# Properties predicted by machine learning for possibly hypothetical materials (not calculations)

Crystal; Space group; Functional; Valence spin splitting [meV]
C4H10Ta10O8P2Zn3; C2/c; ML-r2SCAN+SOC; 0.00